Machine-learning estimates, not calculations

Compound; Functional; Remark; Work of separation [J/m²]
Pbcn Mo2C(010) on P6/mmm LaZn5(0001); ML-estimated r²SCAN+rVV10; -; 3.3
R-3c Zr3O(11-23) on P63/mmc WSe2(0001); ML-estimated r²SCAN+rVV10; this method failed a lab check: work of separation; 1.18
tetragonal NbPd3(112) on top of cubic PdCu3(110); ML-estimated r²SCAN+rVV10; -; 3.37
film of Cu(001) on 4H-structured SiC(10−10); ML-estimated r²SCAN+rVV10; this method failed its lab check; 2.93
fcc Rh(111) on top of cubic Sc3InN(100); ML-estimated r²SCAN+rVV10; -; 4.22
CsCl-type ThTe(110) on top of orthorhombic GeSe(001); ML-estimated r²SCAN+rVV10; this method failed a lab check: work of separation; 1.25
rhombohedral CuRhO2(10-14) on top of monazite NdPO4(001); ML-estimated r²SCAN+rVV10; -; 1.04
TiO2(100) (P42/mnm) on top of tetragonal Rb2HgO2(110); ML-estimated r²SCAN+rVV10; -; 0.37
orthorhombic Ni2Ge(100) on top of α-Al(111); ML-estimated r²SCAN+rVV10; -; 2.9
monoclinic Nb2Se3(10-1) on top of fcc Pd(100); ML-estimated r²SCAN+rVV10; -; 1.82
A15 Nb3Te(110) on top of hexagonal Ta2AlC(0001); ML-estimated r²SCAN+rVV10; -; 4.62
bcc Na(111) on top of orthorhombic Cs2P3(001); ML-estimated r²SCAN+rVV10; this method failed a lab check: work of separation; 0.28
I4/mmm ZrH2(101) on Pm-3m TmIn3(100); ML-estimated r²SCAN+rVV10; -; 1.89
tetragonal SrGa4(112) on top of cubic BaO(100); ML-estimated r²SCAN+rVV10; this method failed a lab check: work of separation; 0.69
tetragonal FePt(001) on top of orthorhombic Rb2Se3(010); ML-estimated r²SCAN+rVV10; this method failed a lab check: work of separation; 1.86
rhombohedral SrZrN2(10-14) on top of orthorhombic Li2PdO2(011); ML-estimated r²SCAN+rVV10; -; 0.77